{"compound": "Na5NpGa3F24", "space_group": "P42/mcm", "system": "(112) surface", "method": "ML-r²SCAN+U+rVV10", "surface energy σ [J/m2]": 0.37}
{"compound": "interface of Ga₀.₅In₀.₅P with Al₀.₈₇₅Ga₀.₁₂₅As₀.₉₃₇₅Sb₀.₀₆₂₅, strained to AlP (001)", "method": "ML-HSE06 with spin–orbit coupling", "remark": "this method failed a lab check", "conduction-band edge of Al₀.₈₇₅Ga₀.₁₂₅As₀.₉₃₇₅Sb₀.₀₆₂₅ above that of In₀.₅Ga₀.₅P [eV]": -0.32}